A fitted model's guesses for materials that may not exist (not first-principles results):

We ran ML-DFT-HSE06 on La5Cd4Bi5O24 (C2) and found that its high-frequency dielectric constant is 4.67.
We ran ML-DFT-r2SCAN on Cd3Zn8SnTe12 (P1) and found that its r2SCAN electronic dielectric constant is 8.4.